Properties predicted by machine learning for materials that may not exist:

With ML-r²SCAN, we obtain for ordered Sc0.5Ga0.5N (Pna21, #33) a high-frequency dielectric constant of 6.0. With ML-HSE, we obtain for a vacant Cd site (Va_Cd) in CdSe (F-43m, #216) (remark: further charges may be stable) a (+1/0) thermodynamic transition level above the valence band edge of 0.3 eV. Calculations on CaCu2Sn4Pd4 (P-3m1, #164) with ML-r²SCAN, quasi-harmonic to first order yield a mean linear thermal expansion coefficient at 300 K from r2SCAN of 17 10⁻⁶/K. Calculations on a (10-14) slab of CaCdO2 (R-3m, #166) (from the bulk band edges) with ML-HSE yield an ionisation energy of 5.4 eV. With ML-r²SCAN with HSE06 band edges, we obtain for Ag at the Li position (Ag_Li) in Li3Ga7N8 (Pmc21, #26) (Δμ at the growth limit of lowest defect ΔH_f) (remark: further charges may be stable) a defect formation energy E^f for a mid-gap Fermi level of 2.0 eV. Calculations on the BiLuO3–PbHfO3 heterointerface, strained to PbHfO3 (001) with an ML model of a dielectric-dependent hybrid+SOC (remark: this method failed a lab check) yield a ΔE_c (PbHfO3 relative to BiLuO3) of -0.2 eV. Calculations on Mg5In2Ni2Sn3Pt3 (P6/mmm, #191) with ML-r²SCAN yield a bare plasma frequency ω_pl of 4.8 eV. Calculations on the a-SiO2/a-HfO2 interface with Dy–In oxide interlayer (cation ratio 75:25) with ML-r²SCAN (remark: a learned potential made the glass; this method failed a lab check; the HfO2 is largely crystalline) yield a ΔV_th of -0.32 V. Calculations on a (111) slab of SiC6P2H18Cl4 (P21/c, #14) with ML-r²SCAN+rVV10 yield a surface energy of 0.1 J m⁻². Calculations on Tl4RhRu3O14 (Pmma, #51) with ML-r²SCAN yield a predicted energy gap of 0.0 eV. Calculations on Sr-terminated SrZrO3(010) with a Bi(0001) overlayer with ML-r²SCAN+rVV10 with HSE06 band edges yield an n-type Schottky barrier of 3.0 eV. With ML-r²SCAN, we obtain for Ba3WO5Cl2 (Cmcm, #63) an effective mass of electrons of 2.7 m_0.